Approximate values: calculated results with some random noise added.

For reference, the approximate r²SCAN segregation energy E_seg from the GaAs interior for H_i at the Al0.25Ga0.75As/GaAs(001) heterointerface (1.56 × 10¹⁴ atoms per square centimeter) is about -0.01 eV.
We report the approximate HSE06 + SOC band offset VBM(Si0.375Ge0.625) − VBM(Ge0.90625Sn0.09375) for the junction between Ge0.625Si0.375 and Sn0.09375Ge0.90625, (001) orientation, at the in-plane lattice constant of Ge as about -0.38 eV.
Turning to a defect pair of an interstitial F atom and a substitutional Au impurity in diamond cubic silicon, the approximate HSE binding energy Eb (Fermi level at the conduction band minimum, isolated defects minus complex) amounts to about 0.49 eV.
Result for a Ga2O3/AlGaAs2 gate stack (remark: a learned potential made the glass; this method failed its lab check), approximate r2SCAN with hybrid band edges level, valence-band offset ΔEv (hole barrier): 2.9 eV.
The energy of the highest-lying transition state in which the impurity atom moves obtained with approximate r²SCAN for vacancy-assisted diffusion of substitutional Ca on Sc sites in bixbyite scandia (q=-4) (remark: The guest and the vacancy have formal charges of one sign, so they may repel, and be kept together only by the definition) is 2.34 eV.
If approximate PBE0 is used for a defect pair of a N-for-O substitution and a Mg-for-Al substitution in theta-aluminum oxide, the resulting binding energy Eb (Mg_Al^-1 + N_O^+1 ⇌ (Mg_Al-N_O)^0, isolated defects minus complex) is 0.25 eV.
